monolayer antimonene/Pb(100) by ML-r²SCAN+rVV10 => W$_{ad}$ (unrelaxed) 0.38 J/m²